README: all listed values are machine-learned estimates of what the stated method would give and should not be cited as calculations or measurements. Some random noise has been added.

In this work, the relaxed separation work for Ta(110) on tetragonal zirconia-structured HfO2(001) with phosphorus at a dose of 5.2e14 cm^-2 trapped beneath the film (remark: not checked against measurements) at the ML-estimated DFT (r2SCAN) level is 0.8 J/m².
Checked the ML-estimated r²SCAN+rVV10 work of separation after relaxation for Cu(111)/corundum-structured In2O3(01-12) with 0.33 ML of oxygen between film and substrate (remark: this method failed a lab check: a work of adhesion's change between two substrates) and got 1.6 J/m².
Method: ML-estimated r²SCAN+rVV10; property: work of adhesion (energy per area to part the interface into relaxed surfaces, leaving the impurity where the energy is lower); structure: RuAl(110) bonded to WB(112) with carbon at a coverage of 0.83 ML in between (remark: this method has passed no lab check, and failed one on pairs that react); value: about 3.0 J/m².
Estimated relaxed separation work (lower of the values for leaving the impurity on the film or on the substrate) for the Au(001)-on-bixbyite-structured In2O3(110) interface carrying magnesium at an areal density of 11.0 nm^-2 (remark: this method failed a lab check: a work of adhesion's change between two substrates) (ML-estimated r²SCAN+rVV10): 2.29 J/m².
Within the ML-estimated DFT (r2SCAN) approximation, the work of separation (relaxed, with the impurity staying on whichever surface gives the lower energy) for the La(001)-on-Nb2C(01-11) interface carrying fluorine at a dose of 3.8e14 cm^-2 (remark: not checked against measurements) takes the value 1.8 J/m².
For reference, the ML-estimated r²SCAN+rVV10 film-substrate work of separation (including relaxation, with the impurity remaining on the surface where it is more stable) for Mo(110) deposited over sulfur at a dose of 1.3e15 cm^-2 on polar orthorhombic hafnia-structured HfO2(100) (remark: this method failed a lab check: a work of adhesion's change between two substrates) is 0.52 J/m².
With the ML-estimated DFT (r2SCAN) functional, the work of separation for the CuAu(101)/C54-structured TiSi2(111) boundary decorated with oxygen impurities at 8.9e14 cm⁻² (remark: not checked against measurements) works out to 0.6 J/m².
